Surrogate-model predictions (not simulated directly).

With ML-DFT (r2SCAN), we obtain for a (01-15)-oriented surface of Mg3Ag4In (R-3m, rhombohedral) a ΔE_OH* (r2SCAN) of -1.26 eV. With ML-DFT (r2SCAN), we obtain for the (101) surface of V2Rh3In (P4/mmm) a F adsorption energy (r2SCAN) of -1.83 eV. With ML-RPBE, we obtain for a (102)-oriented surface of CaGdPt2 (P4/mmm, tetragonal) a ΔE_H (RPBE) of -0.35 eV. Calculations on the (10-10) surface of Ti6AgSn (P-6m2) with ML-RPBE yield a ΔE_O (RPBE) of -3.10 eV. With an ML model of the study of adsorption in HSE06 (starting from r²SCAN's structures), we obtain for the (100) surface of K5Pb24 (I-43m) a hydrogen adsorption energy calculated with the HSE06 hybrid functional of 0.19 eV. With ML-RPBE, we obtain for a (0001)-oriented surface of Ru2Mn7 (P-31m, trigonal) a RPBE E_ad(OH) of -0.71 eV. With ML-RPBE, we obtain for the (0001) surface of Sc4Ni2CuZn (R-3m) a RPBE E_ad(H2O) of -0.58 eV. With an ML model of the study of adsorption in HSE06 (starting from r²SCAN's structures), we obtain for a (001)-oriented surface of ZrGaSe (P4/nmm, tetragonal) an adsorption energy E_ads of CO calculated with the HSE06 hybrid functional of -0.35 eV. With ML-RPBE, we obtain for a (11-20)-oriented surface of Sc2Rh5B4 (P3m1, trigonal) a ΔE_C (RPBE) of 1.92 eV. Calculations on the (102) surface of YRhPO (P4/nmm) with ML-RPBE yield a ΔE_H (RPBE) of -0.08 eV. With ML-DFT (r2SCAN), we obtain for a (112)-oriented surface of LaPtAl6 (P4/mmm, tetragonal) an O adsorption energy (r2SCAN) of -2.17 eV. With ML-DFT (r2SCAN), we obtain for a (110)-oriented surface of Cu2FeSi (Fm-3m, cubic) a H adsorption energy (r2SCAN) of -0.50 eV. Calculations on a (100)-oriented surface of NiCo3S4 (P1, triclinic) with ML-DFT (r2SCAN) yield a H adsorption energy (r2SCAN) of -0.16 eV. Calculations on a (10-14)-oriented surface of ordered Zr0.5Hf0.5C (R-3m, rhombohedral) with ML-BEEF-vdW, on RPBE's structures yield a H adsorption energy (BEEF-vdW) of -0.50 eV. Calculations on a (111)-oriented surface of Fe (Fm-3m, cubic) with ML-RPBE yield a RPBE E_ad(CH3) of 0.50 eV. Calculations on a (150)-oriented surface of CaZn2GaN3 (Immm, orthorhombic) with an ML model of the study of adsorption in HSE06 (starting from r²SCAN's structures) yield a chlorine adsorption energy calculated with the HSE06 hybrid functional of -0.99 eV. With ML-RPBE, we obtain for a (21-1)-oriented surface of Zr2Mn2Co2Ga5 (P2/m, monoclinic) a ΔE_H (RPBE) of -0.60 eV. Calculations on the (110) surface of Co3Al (Fm-3m) with an ML model of the study of adsorption in HSE06+D4 (starting from r²SCAN's structures) yield a HSE06-D4 adsorption energy of H2O of -0.60 eV. With an ML model of the study of adsorption in HSE06 (starting from r²SCAN's structures), we obtain for a (152)-oriented surface of Ti8Cu12C13N6 (Imm2, orthorhombic) an adsorption energy E_ads of OH calculated with the HSE06 hybrid functional of -0.89 eV. Calculations on the (140) surface of CaRu2Si2 (Amm2) with ML-RPBE yield a ΔE_N (RPBE) of -0.55 eV. Calculations on a (001)-oriented surface of Sc6Sb5N (C2/m, monoclinic) with ML-BEEF-vdW, on RPBE's structures yield an O adsorption energy (BEEF-vdW) of -0.56 eV. With ML-RPBE, we obtain for the (101) surface of Na2CTeSe2 (Imm2) a ΔE_O (RPBE) of 1.30 eV. With ML-RPBE, we obtain for a (111)-oriented surface of Ba2In3CuGe5 (Amm2, orthorhombic) a ΔE_O (RPBE) of -0.28 eV. Calculations on a (113)-oriented surface of Sr5Zr6Ga6Bi2 (P4/mmm, tetragonal) with ML-RPBE yield a ΔE_O (RPBE) of -2.73 eV. With ML-RPBE, we obtain for a (111)-oriented surface of YRu2Zn20 (Fd-3m, cubic) a ΔE_S (RPBE) of -1.84 eV. Calculations on a (001)-oriented surface of BaPt2Sn2 (I4/mmm, tetragonal) with ML-DFT (r2SCAN) yield a F adsorption energy (r2SCAN) of -2.18 eV. With an ML model of the study of adsorption in HSE06+D4 (starting from r²SCAN+rVV10's structures), we obtain for a (121)-oriented surface of Mg10S19 (P4_2/n, tetragonal) an E_ads(H) from HSE06+D4 of 0.09 eV. With ML-BEEF-vdW, on RPBE's structures, we obtain for a (110)-oriented surface of ordered Zr0.5Hf0.5N (Fmm2, orthorhombic) an O adsorption energy (BEEF-vdW) of -2.24 eV. With an ML model of the study of adsorption in HSE06 (starting from r²SCAN's structures), we obtain for a (14-50)-oriented surface of Na6NpO6 (R-3, rhombohedral) an adsorption energy E_ads of H2O calculated with the HSE06 hybrid functional of -0.87 eV. Calculations on a (01-12)-oriented surface of Ti4FeMo2Ir (R3, rhombohedral) with ML-BEEF-vdW, on RPBE's structures yield a CH3 adsorption energy (BEEF-vdW) of -0.03 eV. Calculations on a (021)-oriented surface of NiIrO3 (C2/c, monoclinic) with ML-RPBE yield a ΔE_O (RPBE) of 1.36 eV. With ML-DFT (r2SCAN), we obtain for the (0001) surface of Li3Ir2Al3 (R3m) a S adsorption energy (r2SCAN) of -2.20 eV.